Estimated by a model fitted to DFT

A complex of scandium replacing indium and nitrogen replacing oxygen (Sc(In)–N(O)) in bixbyite In₂O₃ [Ia-3] was studied in ML-estimated hybrid DFT (HSE06), where its complex binding energy ((N(O)–Sc(In)) (q = +4) from N(O) (q = +4) + Sc(In) (q = 0), positive if bound) equals 0.15 eV. Within surrogate hybrid DFT (HSE06), a complex of a chlorine interstitial and silver replacing tin (Clᵢ–Ag(Sn)) in α-SnO [P4/nmm] (remark: shallow levels aren't counted) is found to have a (+/0) level relative to the valence band maximum of 0.07 eV. Within surrogate hybrid DFT (HSE06), Zr on Ga's site next to interstitial Ga in wurtzite GaN [P63mc] is found to have a complex binding energy ((Zr(Ga)–Gaᵢ) (q = +4) from Zr(Ga) (q = +1) + Gaᵢ (q = +3), positive if bound) of -0.98 eV. A complex of an oxygen interstitial and a copper interstitial (Oᵢ–Cuᵢ) in alpha-Al₂O₃ [R-3c] was studied in ML-hybrid DFT (HSE06) (remark: shallow levels aren't counted), where its (−/3−) level relative to the valence band maximum equals 7.84 eV.